AgInSeS (I212121) was studied in ML-GW (G0W0@r²SCAN), where its predicted energy band gap equals 1.25 eV.
YPt3 on CdS(10-10) was studied in ML-r2SCAN, where its interfacial energy equals 0.16 J/m².
Mn incorporated on the Cd sublattice in CdIn2GeAs4 (I-42m, #121) (defect formation energy minimized over growth conditions) was studied in ML-r²SCAN+rVV10 with HSE06 band edges (remark: further charges may be stable), where its E_form (EF at midgap) equals 0.15 eV.
Within ML-r²SCAN+rVV10, non-crystalline tin barium oxide (Sn0.83Ba0.17O1.83) (remark: a learned potential made the glass) is found to have a per-atom formation energy of -1.91 eV/atom.
Within ML-r2SCAN, Ba2Zn8Se5O5 (Cm, #8) is found to have a predicted energy band gap of 1.95 eV.
SrGe on α-Ga2O3(0001) was studied in ML-r²SCAN with HSE06 band edges (remark: this method failed a lab check), where its Schottky barrier Φn equals 0.08 eV.
non-crystalline Se-Ge-As-Te (25 at.% Ge, 11 at.% As and 8 at.% Te, balance Se) was studied in ML-r²SCAN+rVV10 (remark: a learned potential made the glass), where its Young's modulus (Y) equals 16.5 GPa.
Within ML-r2SCAN, KAcGe6H2N10 (P21) is found to have a total (electronic + ionic) dielectric constant of 11.2.
Within ML-HSE06, Rb2ThH6 (P42/mnm, #136) is found to have a predicted energy band gap of 3.65 eV.
Within ML-r²SCAN+rVV10, KNpBr6 (C2/c) is found to have a hole effective mass mp* of 8.5 m0.
non-crystalline Te-S-Si (30 at.% S and 14 at.% Si, balance Te) was studied in ML-r2SCAN (remark: a learned potential made the glass), where its zero-frequency dielectric constant equals 19.8.
Ir alloyed with Tl (T = 550 K) was studied in ML-r2SCAN, where its free energy of solute segregation to grain boundaries equals -1.15 eV.
Y on the Te site in CuYTe2 (P21/m, #11) was studied in ML-HSE06 (remark: further charges may be stable), where its acceptor ionization energy (−1/0) equals 0.94 eV.
A (110)-oriented surface of LaGeBi3NO8 (P2/c, #13) (from the bulk band edges) was studied in ML-r²SCAN+U, where its ionization potential (IP) equals 5.40 eV.
Within ML-r2SCAN, LaB3O6 (Cc, #9) (remark: without LO-TO splitting) is found to have a maximum zone-center phonon frequency (no LO-TO splitting) of 1479 cm⁻¹.
Within ML-r2SCAN, ScHfSnC (P63mc, #186) is found to have a G of 88 GPa.
amorphous Ti58Ga30Zr12 oxide was studied in ML-r²SCAN+rVV10 (remark: a learned potential made the glass), where its ρ equals 4.46 g/cm³.
Within ML-r²SCAN+rVV10, Ca2(O2)Br2 (C2/m, #12) is found to have a predicted energy band gap of 3.48 eV.
Within ML-r2SCAN, Na2La2BeCu6Se8 (P21, #4) is found to have a B0 of 56 GPa.
A (11-20)-oriented surface of CaIrF6 (R-3, #148) (from the bulk band edges) was studied in ML-r2SCAN, where its ionization potential (IP) equals 7.17 eV.
Within ML-r²SCAN+rVV10, amorphous Sb46Hf35Zr19 oxide (remark: a learned potential made the glass) is found to have a Young's modulus (Y) of 108 GPa.
Within ML-HSE06+SOC, the Al0.6875Ga0.3125As0.5625P0.4375/AlP heterojunction, pseudomorphic on GaAs(110) (remark: this method failed a lab check) is found to have a conduction band offset ΔEc (positive if lower in the first layer) of -0.34 eV.
HfMn3Cr4Co12Te20 (P2, #3) was studied in ML-r2SCAN, where its enthalpy of formation equals -0.25 eV/atom.
Within ML-r2SCAN, Li5BiMgSi5O16 (Imma, #74) is found to have a predicted energy band gap of 2.48 eV.